SnGaAgTe4 (I-4) | ML-hybrid DFT (HSE06) | predicted E_gap with SO coupling 0.93 eV
MgSr6Ba2 (Immm) | ML-DFT (r2SCAN) | reflectivity (650 nm) 66.8 %
Cu2AgPt (Cmmm) | ML-DFT (r2SCAN) | Drude plasma energy (maximum over directions) 7.25 eV
RuMg2F6 (P4_2/mnm), temp. 300 K | ML-DFT (r2SCAN) | wavenumber below which vibrational modes carry 50% of the heat current 81.7 cm^-1
Pt2W3Fe3 (Pmmm) | ML-DFT (r2SCAN) | 33 component of the elastic stiffness tensor in Voigt notation 371 GPa
Al5Ta6Ti (Immm) | ML-DFT (r2SCAN) | Young's modulus 176 GPa
PdGa2O4 (P4122), F on O's site | ML-hybrid DFT (HSE06) (remark: further charges may be stable) | donor level (0/+) below Ec 0.65 eV
CaBiO2Cl (P2_1/m) | ML-r2SCAN+D4 | Young's modulus 47.8 GPa